Estimated by a model fitted to DFT

sapphire (Al2O3), 1NN complex of the Ti_Al substitutional defect with an interstitial Cu atom by estimated HSE06 (remark: shallow levels aren't counted) -> transition level for +1/0 relative to the VBM 5.34 eV
C (Fd-3m), P on C's site next to Pt on C's site by ML-HSE06 (remark: shallow levels aren't counted) -> 0/-1 level, VBM-referenced 2.99 eV
tetragonal SrTiO3 (I4/mcm), complex of C in place of one O atom and Cd replacing a Ti atom by ML-estimated HSE06 (remark: shallow levels aren't counted) -> +2/-2 ionization level above the VBM 2.79 eV
monoclinic ZrO2 (P21/c), Zr atom at an interstitial site beside a H atom at an interstitial site by surrogate HSE06 (remark: shallow levels aren't counted) -> transition level above valence band (+3/+1) 3.57 eV